{"compound": "Zn3MnS4", "space_group": "Pmn21", "method": "ML-r²SCAN+rVV10, without spin-orbit coupling, over all directions", "average electron effective mass [m_0]": 0.51}
{"compound": "intermetallic SrFe4Pt6W", "space_group": "R3m", "method": "ML-DFT (LDA)", "E_form [eV atom⁻¹]": -0.26}
{"compound": "strontium indium oxide SrIn2O4", "space_group": "P21/c", "system": "(1 1 0) face", "method": "ML-DFT-r2SCAN", "IP [eV]": 5.29}
{"compound": "Mg2NiSe3", "space_group": "Cc", "system": "Bi on Se's site", "method": "an ML model of the study of a defect (r²SCAN, against HSE06's band edges)", "remark": "further charges may be stable", "energy of formation of the defect with the Fermi energy at the gap centre, in the growth limit that favours it [eV]": 2.50}
{"compound": "La3Mg", "space_group": "Pm-3m", "system": "(100) surface", "method": "ML-RPBE", "hydrogen adsorption energy calculated with the RPBE functional [eV]": -0.64}
{"compound": "Al0.5625Ga0.4375Sb/Al0.5Ga0.5Sb, strained to GaSb (001)", "method": "ML-HSE06 + SOC", "remark": "this method failed a lab check", "ΔEv (Al0.5625Ga0.4375Sb relative to Al0.5Ga0.5Sb) [eV]": -0.03}
{"compound": "nickel aluminum germanide Ni3AlGe", "space_group": "P-1", "system": "(0 0 1) face", "method": "ML-DFT-PBEsol", "surface energy σ [J m⁻²]": 1.61}
{"compound": "Mo2 S2 Te4 W1", "space_group": "P3m1", "method": "ML-r²SCAN+rVV10", "E_form [eV atom⁻¹]": -0.43}
{"compound": "interface between lanthanum(111) and tantalum nitride (11−20) (ε-TaN structure)", "method": "ML-r²SCAN+rVV10", "remark": "this method failed a lab check", "interfacial work of separation [J m⁻²]": 2.70}
{"compound": "Ta2Si4O13", "space_group": "P-1", "method": "ML-DFT-r2SCAN", "average electron effective mass [m_0]": 6.8}
{"compound": "amorphous Sc0.54Y0.28La0.14Si0.04O1.52", "method": "an ML model of a learned potential", "density (d) [g/cc]": 4.55}
{"compound": "amorphous InZnGaOx (In:Zn:Ga = 51:41:8)", "method": "ML-r²SCAN+rVV10", "remark": "a learned potential made the glass", "ΔE_form [eV atom⁻¹]": -1.70}
{"compound": "potassium palladium sulfide K2Pd3S4", "space_group": "Fmmm", "system": "As-for-S substitution", "method": "ML-DFT-HSE06", "remark": "further charges may be stable", "acceptor ionization energy (0/-1) [eV]": 0.96}
{"compound": "intermetallic LaPm8", "space_group": "I4/mmm", "method": "ML-DFT-r2SCAN", "free-carrier plasma frequency [eV]": 2.94}
{"compound": "intermetallic ScGa3Ir8(0 1 1) surface", "space_group": "Pm", "method": "an ML model of the study of adsorption in HSE06 (starting from r²SCAN's structures)", "HSE06 adsorption energy of C [eV]": 1.52}
{"compound": "amorphous Ti0.48La0.3Ge0.12Ta0.1O1.9", "method": "ML-DFT-r2SCAN", "remark": "a learned potential made the glass", "zero-frequency dielectric constant": 22.6}
{"compound": "Fm-3m barium oxide (100)/P21/m zirconium trisulfide (001) junction, lattice match 2", "method": "ML-r²SCAN+rVV10", "remark": "this method failed a lab check", "interfacial work of separation [J m⁻²]": 0.42}
{"compound": "lanthanum palladium oxide LaPd2O4", "space_group": "C2/c", "system": "absolute temperature 300 K", "method": "ML-DFT-r2SCAN", "isotopically pure lattice thermal conductivity [W m⁻¹ K⁻¹]": 11.5}
{"compound": "amorphous silicon magnesium tantalum oxynitride (Mg/(Si+Mg+Ta) = 0.32, Ta/(Si+Mg+Ta) = 0.14, N/(N+O) = 0.11)", "method": "ML-DFT-r2SCAN", "remark": "a learned potential made the glass", "predicted band gap including tail states [eV]": 3.43}
{"compound": "Fe2O3·5H2O", "space_group": "C2", "method": "ML-r²SCAN+U and HSE06", "static dielectric constant κ": 7.4}
{"compound": "K0.5Na0.5SbO3/sodium antimonate, strained to PbTiO3 (001)", "method": "an ML model of a dielectric-dependent hybrid + SOC", "remark": "this method failed a lab check", "ΔEv (K0.5Na0.5SbO3 relative to NaSbO3) [eV]": 0.19}
{"compound": "intermetallic Ti4TaPd3", "space_group": "P4/mmm", "method": "ML-DFT-r2SCAN", "free-carrier plasma frequency [eV]": 3.77}
{"compound": "Cs1 Lu2 Mg1 Po3 Se3 Sm1", "space_group": "Cmcm", "method": "ML-r²SCAN+rVV10", "effective hole mass [m_0]": 0.46}
{"compound": "intermetallic Pd2Bi3", "space_group": "P63/mmc", "method": "ML-DFT-r2SCAN", "shear modulus [GPa]": 18.2}
{"compound": "F6 Pd1 Si1", "space_group": "R-3", "method": "ML-DFT-r2SCAN", "effective hole mass [m_0]": 16.6}
{"compound": "(Nd,Sr)Ox-inserted amorphous SiO2/HfO2 (inserted cations: 75% Nd, 25% Sr)", "method": "ML-DFT-r2SCAN", "remark": "a learned potential made the glass; this method failed a lab check; the HfO2 is largely crystalline", "Vth shift [V]": -0.774}
{"compound": "barium iron fluoride BaFeF5", "space_group": "P21/c", "system": "(0 1 1) face", "method": "ML-r²SCAN+U", "surface energy σ [J m⁻²]": 0.44}
{"compound": "Pnnm CaCl2(100) on I-4 Cu2ZnSnS4(100)", "method": "ML-r²SCAN+rVV10 with HSE06 band edges", "ΔEv (CaCl2 relative to Cu2ZnSnS4) [eV]": -2.61}
{"compound": "Y2RhZn3", "space_group": "P6/mmm", "system": "(10-10) surface", "method": "ML-DFT-r2SCAN", "E_vac − EF [eV]": 3.30}
{"compound": "Ca1 La1 O6 Sb1 Sr1", "space_group": "Pc", "method": "ML-DFT-r2SCAN", "average lattice thermal conductivity κL at 300 K without isotope scattering (Boltzmann transport equation, r2SCAN) [W m⁻¹ K⁻¹]": 2.85}
{"compound": "zinc indium rhodium sulfide ZnIn3RhS7", "space_group": "C2221", "method": "ML-r²SCAN+rVV10", "average lattice thermal conductivity κL at 300 K without isotope scattering (Boltzmann transport equation, r2SCAN) [W m⁻¹ K⁻¹]": 5.3}
{"compound": "barium lanthanum zinc sulfide BaLa2ZnS5", "space_group": "I4/mcm", "system": "Dy-for-La substitution, under the most favorable growth conditions for the defect", "method": "ML-r²SCAN with HSE06 band edges", "remark": "further charges may be stable", "formation energy with the Fermi level at midgap [eV]": 0.39}